Surrogate-model predictions for possibly hypothetical materials (not calculations).

| Compound | Space group | Case | Method | Remark | Valence band maximum below the vacuum level [eV] |
|---|---|---|---|---|---|
| Ba2BeSc2O6 | I4/mmm | (001) surface | ML-r2SCAN | - | 3.69 |
| YSc2AlN4(01-1) slab | P-1 | - | ML-r2SCAN+rVV10 | - | 3.66 |
| KTbMnO3 | C2/m | (001) surface | ML-r2SCAN | 4f levels left out | 1.52 |
| Be2NH(011) slab | Pnma | - | ML-r2SCAN | - | 5.46 |